Estimated by a model fitted to DFT

Calculations on one As atom in place of a host Al atom paired with Mo occupying one Al site at nearest-neighbour distance in α-Al2O3 with ML-predicted HSE06 yield a defect-pair binding energy for As_Al(-2) + Mo_Al(-1) → As_Al–Mo_Al(-3) of 0.35 eV.

With ML-estimated HSE06, we obtain for a complex of C substituting for Ga and Lu at a Ga site in wurtzite GaN (space group P63mc) a binding energy with the Fermi level at the valence band's top of 0.74 eV.

Calculations on the V_Hf-V_Hf complex in polar orthorhombic HfO2 with ML-HSE06 yield a binding energy with the Fermi level at the conduction band's bottom of -1.44 eV.

Calculations on a nearest-neighbor pair of a manganese interstitial and tellurium substituting for silicon in diamond cubic Si (space group Fd-3m) with ML-HSE06 yield an equilibrium binding energy at mid-gap of 0.36 eV.

Calculations on a complex of Zn incorporated on the Si sublattice and vanadium incorporated on the Si sublattice in 4H-silicon carbide with ML-HSE06 yield a binding energy (positive if they attract) (between neutral defects) of 1.43 eV.

Calculations on B on N's site next to interstitial F in h-BN (space group P63/mmc) with surrogate HSE06 yield a binding energy associated with B_N(+1) + F_i(+1) → B_N–F_i(+2) of 2.66 eV.